ML-RPBE predicts that a (10-10)-oriented surface of CrRhAs (space group P-62m, hexagonal) has a RPBE adsorption energy of O of -0.38 eV.
ML-r2SCAN predicts that the (110) surface of SrMg2Sn2 (space group P4/nmm) has a ΔE_ads(CO) at the r²SCAN level of -0.64 eV.
ML-RPBE predicts that a (11-20)-oriented surface of Nb3W2Si3C (space group P63/mcm, hexagonal) has a ΔE_ads(OH) at the RPBE level of -1.10 eV.
an ML model of the study of adsorption in HSE06 (starting from r²SCAN's structures) predicts that a (001)-oriented surface of Mn3Pd12Ag (space group Pca21, orthorhombic) has an energy of hydrogen adsorption with the Heyd–Scuseria–Ernzerhof (HSE06) functional of -0.57 eV.